Surrogate-model predictions

Task: estimate the ML-r²SCAN+rVV10 result for tetragonal CuInTe$_{2}$(110)/tetragonal AgGaTe$_{2}$(110).
Answer: work of separation 0.88 J/m²

Task: estimate the ML-r²SCAN+rVV10 result for trigonal Ti$_{6}$O(0001)/tetragonal CoGa$_{3}$(111).
Answer: work of separation 3.77 J/m²

Q: What does ML-r²SCAN+rVV10 give for hexagonal PtSn(10-10)/rhombohedral Sb$_{2}$Te$_{2}$Se(0001) (remark: this method failed a lab check: work of separation)?
A: The work of separation is 0.43 J/m².

Task: estimate the ML-r²SCAN+rVV10 result for the BaWO$_{4}$(101)–Mg(0001) interface (remark: this method failed a lab check: a work of adhesion's change between two substrates).
Answer: work of separation 0.4 J/m²